Output of a DFT surrogate for known or invented materials (not calculations).

Within an ML model of a dielectric-dependent hybrid with spin–orbit coupling, the PbSnO₃/LaₓBi₁₋ₓScO₃ (x = 0.5) heterojunction, coherently strained to (001)-oriented CaHfO₃ (remark: this method failed a lab check) is found to have a conduction band offset of La₀.₅Bi₀.₅ScO₃ with respect to PbSnO₃ of 0.92 eV.
Al4ZnIn2Cu3 in P2/m was studied in ML-r2SCAN, where its intraband plasma frequency equals 6.50 eV.
melt-quenched amorphous Ge₂₅Se₆₈Te₇ was studied in ML-r²SCAN+rVV10 (remark: a learned potential made the glass), where its energy of formation equals -0.13 eV per atom.
Within ML-r2SCAN, amorphous HfSiO₄ covered by crystalline CuNb, interfacial oxygen 2 nm⁻² (remark: a learned potential made the glass) is found to have a work per unit area to separate the interface without relaxation of 2.18 J/m².